Approximate values from a learned model for materials that may not exist

ML-r²SCAN gives a-W82Ga18 (at.%) (remark: a learned potential made the glass) a mass density of 16.58 g/cm^3.
ML-r2SCAN+rVV10 predicts that amorphous S86Si9Sn5 oxide (remark: a learned potential made the glass) has a mass density of 2.96 g/cm^3.